RuSF2 (space group C2/m), fluorine vacancy (v_F) diffusion, ion charge: -1, path: the easiest; ML-HSE06 on a learned potential's paths; migration energy ΔEm: 0.95 eV